Surrogate-model predictions:

When BeTiCaNa2F10 [I-4m2, no. 119] is calculated with ML-r2SCAN, the highest polar LO phonon frequency is 905 cm-1.
When Sr6MnN5 [P63/mcm] is calculated with ML-r2SCAN and HSE06, the highest polar LO phonon frequency is 732 cm-1.